At the ML-r2SCAN+rVV10 level, melt-quenched amorphous Se0.52Te0.41Si0.07 (remark: a learned potential made the glass) shows a Young's modulus of 15.7 GPa.
According to ML-r2SCAN+rVV10, melt-quenched amorphous Hf0.87Ti0.11La0.02Ox (remark: a learned potential made the glass) has a Young's modulus of 146 GPa.
At the ML-r2SCAN+rVV10 level, amorphous Sn55B30In15 oxide (remark: a learned potential made the glass) shows a Young's modulus of 107 GPa.
At the ML-r2SCAN+rVV10 level, melt-quenched amorphous Al0.62Hf0.23Zn0.15O1.54 (remark: a learned potential made the glass) shows a Young's modulus of 144 GPa.